Q: What does ML-r2SCAN meta-GGA give for CeNiPb (space group Pnma)?
A: The stiffness matrix element C11 is 107 GPa.

Task: estimate the ML-r2SCAN+U result for triclinic NiCa₂SbO₆ (space group No. 2).
Answer: stiffness matrix element C11 255 GPa